Estimates for ideal, clean interfaces

{"compound": "NdCd (111)/Pt2Si (101)", "method": "ML-estimated r2SCAN+rVV10", "work of interfacial separation [J/m^2]": 3.05}
{"compound": "TiRe (111)/cubic ZnS (111)A", "method": "ML-estimated r2SCAN+rVV10", "remark": "this method failed a lab check: work of separation", "work of interfacial separation [J/m^2]": 2.69}
{"compound": "Ti5Se4 (100)/Ni (110)", "method": "ML-estimated r2SCAN+rVV10", "work of interfacial separation [J/m^2]": 2.91}
{"compound": "Ti3Al (0001)/NiSb (10-10)", "method": "ML-estimated r2SCAN+rVV10", "work of interfacial separation [J/m^2]": 2.5}
{"compound": "SnO2 (101)/BaMoO4 (101)", "method": "ML-estimated r2SCAN+rVV10", "work of interfacial separation [J/m^2]": 0.95}
{"compound": "V (110)/Na4OI2 (001)", "method": "ML-estimated r2SCAN+rVV10", "remark": "this method failed a lab check: work of separation", "work of interfacial separation [J/m^2]": 0.49}
{"compound": "Os (0001) on an Al-terminated aluminium diboride-structured AlB2 (0001) substrate", "method": "ML-estimated r2SCAN+rVV10", "remark": "this method has passed no lab check, and failed one on pairs that react", "work of separation (WoS) [J/m^2]": 4.27}
{"compound": "A15 W (111)/Sb2Te3 (0001)", "method": "ML-estimated r2SCAN+rVV10", "remark": "this method failed a lab check: work of separation", "work of interfacial separation [J/m^2]": 3.02}
{"compound": "P4/mmm MnAl(001) on P212121 BeO2H2(001)", "method": "ML-estimated r2SCAN+rVV10", "remark": "this method failed a lab check: work of separation", "work of interfacial separation [J/m^2]": 0.85}
{"compound": "P42/mnm RuO2(110) on F-43m LuNiSb(100)", "method": "ML-estimated r2SCAN+rVV10", "remark": "this method failed a lab check: work of separation", "work of interfacial separation [J/m^2]": 2.91}
{"compound": "Al (001) on a Sn-terminated 211 MAX-structured Ti2SnC (0001) substrate", "method": "ML-estimated r2SCAN+rVV10", "remark": "this method has passed no lab check, and failed one on pairs that react", "work of separation (WoS) [J/m^2]": 1.81}
{"compound": "AuSn (10-11)/WTe2 (001)", "method": "ML-estimated r2SCAN+rVV10", "work of interfacial separation [J/m^2]": 0.58}
{"compound": "P42/ncm AuI(001) on Pca21 ZrO2(110)", "method": "ML-estimated r2SCAN+rVV10", "work of interfacial separation [J/m^2]": 0.4}
{"compound": "C2/c Al2Ge2O7(100) on Fd-3m C(100)", "method": "ML-estimated r2SCAN+rVV10", "work of interfacial separation [J/m^2]": 2.27}
{"compound": "Pnma PdSi(111) on P63/mmc Er(0001)", "method": "ML-estimated r2SCAN+rVV10", "work of interfacial separation [J/m^2]": 3.52}
{"compound": "Pm-3n V3Ge(111) on P-62m CaAgP(0001)", "method": "ML-estimated r2SCAN+rVV10", "remark": "this method failed a lab check: work of separation", "work of interfacial separation [J/m^2]": 1.66}
{"compound": "Pm-3m Ni3Si(100) on Pm-3m ScF3(100)", "method": "ML-estimated r2SCAN+rVV10", "remark": "this method failed a lab check: work of separation", "work of interfacial separation [J/m^2]": 0.71}
{"compound": "BaMg2Bi2 (0001)/Bi2Se3 (0001)", "method": "ML-estimated r2SCAN+rVV10", "work of interfacial separation [J/m^2]": 0.4}
{"compound": "ThRh3 (111)/CoGa (111)", "method": "ML-estimated r2SCAN+rVV10", "work of interfacial separation [J/m^2]": 3.95}
{"compound": "In4Se3 (010)/Ba2SnO4 (001)", "method": "ML-estimated r2SCAN+rVV10", "work of interfacial separation [J/m^2]": 0.4}
{"compound": "Hf3Al3C5 (0001)/Rb2O (111)", "method": "ML-estimated r2SCAN+rVV10", "remark": "this method failed a lab check: work of separation", "work of interfacial separation [J/m^2]": 0.54}
{"compound": "GaGeTe (0001)/Ag2BaGeS4 (001)", "method": "ML-estimated r2SCAN+rVV10", "work of interfacial separation [J/m^2]": 0.28}
{"compound": "ZrCoBi (100)/tetragonal BaTiO3 (100)", "method": "ML-estimated r2SCAN+rVV10", "work of interfacial separation [J/m^2]": 1.92}
{"compound": "W (110) on an orthorhombic perovskite-structured CaTiO3 (001) substrate", "method": "ML-estimated r2SCAN+rVV10", "remark": "this method failed a lab check: a work of adhesion's change between two substrates", "work of separation (WoS) [J/m^2]": 1.9}
{"compound": "Ti3O (0001)/ZnTe (111)B", "method": "ML-estimated r2SCAN+rVV10", "remark": "this method failed a lab check: work of separation", "work of interfacial separation [J/m^2]": 2.38}
{"compound": "ScSb (100)/Sb2Se3 (101)", "method": "ML-estimated r2SCAN+rVV10", "remark": "this method failed a lab check: work of separation", "work of interfacial separation [J/m^2]": 0.54}
{"compound": "I4/mcm Nb5Si3(110) on Fm-3m Co(100)", "method": "ML-estimated r2SCAN+rVV10", "work of interfacial separation [J/m^2]": 4.47}
{"compound": "R3c BiAlO3(11-20) on Cmc21 Rb2Se3(010)", "method": "ML-estimated r2SCAN+rVV10", "work of interfacial separation [J/m^2]": 0.58}
{"compound": "Fm-3m NdSb(100) on P-6m2 MoC(10-10)", "method": "ML-estimated r2SCAN+rVV10", "work of interfacial separation [J/m^2]": 2.15}
{"compound": "Pm-3m LaCd(110) on I-42d AgGaS2(101)", "method": "ML-estimated r2SCAN+rVV10", "remark": "this method failed a lab check: work of separation", "work of interfacial separation [J/m^2]": 1.82}
{"compound": "triclinic HfZrO4 (001) [baddeleyite (001)]/KLaO2 (10-14)", "method": "ML-estimated r2SCAN+rVV10", "work of interfacial separation [J/m^2]": 1.63}
{"compound": "Cr5B3 (101)/Sn (110)", "method": "ML-estimated r2SCAN+rVV10", "work of interfacial separation [J/m^2]": 2.88}